Estimates from a network trained on simulations for known or invented materials.

With ML-r2SCAN+rVV10, we obtain for Se2 Si1 Te2 in #4 a predicted lowest direct bandgap including spin-orbit interaction of 1.15 eV.

Calculations on Hf2 Pd4 Sb4 Ti1 in #121 with ML-GW (G0W0@r2SCAN) yield a predicted lowest direct bandgap including spin-orbit interaction of 1.06 eV.

With ML-HSE06, we obtain for Bi1 Cd2 Er1 O6 in #15 (remark: 4f levels left out) a predicted lowest direct bandgap including spin-orbit interaction of 2.33 eV.

Calculations on C6H7ClBrNO4 in #2 with ML-HSE06 yield a predicted lowest direct bandgap including spin-orbit interaction of 4.65 eV.

Calculations on SrCl2 in Pnma with ML-GW (G0W0@r2SCAN) yield a predicted lowest direct bandgap including spin-orbit interaction of 8.25 eV.

With ML-HSE06, we obtain for Lu1 O2 Rb1 in #166 a predicted lowest direct bandgap including spin-orbit interaction of 5.11 eV.

Calculations on H2 K1 Se2 Tl1 in #87 with ML-GW (G0W0@r2SCAN) yield a predicted lowest direct bandgap including spin-orbit interaction of 2.87 eV.

With ML-r2SCAN, we obtain for Al1 B3 Mg1 O9 Sr2 in #176 a predicted lowest direct bandgap including spin-orbit interaction of 6.19 eV.

With ML-HSE06, we obtain for Na7Nb2O9 in P-1 a predicted lowest direct bandgap including spin-orbit interaction of 2.79 eV.

With ML-HSE06, we obtain for As1 F1 Hf1 O4 in #12 a predicted lowest direct bandgap including spin-orbit interaction of 6.77 eV.

With ML-HSE06, we obtain for Rb2AgBiCl6 in I4/mmm a predicted lowest direct bandgap including spin-orbit interaction of 2.72 eV.

With ML-r2SCAN+rVV10, we obtain for Br2 S2 Th1 in #12 a predicted lowest direct bandgap including spin-orbit interaction of 2.40 eV.

With ML-r2SCAN+rVV10, we obtain for Cs3RbHg2Br8 in P-3m1 a predicted lowest direct bandgap including spin-orbit interaction of 2.88 eV.

With ML-HSE06, we obtain for Ca1 La2 S6 Ti1 in #12 a predicted lowest direct bandgap including spin-orbit interaction of 2.01 eV.

With ML-r2SCAN, we obtain for Bi1 Ga2 La1 O16 Pa4 in #61 a predicted lowest direct bandgap including spin-orbit interaction of 2.96 eV.

Calculations on TlAgMn2O6 in C2/c with ML-HSE06 yield a predicted lowest direct bandgap including spin-orbit interaction of 1.94 eV.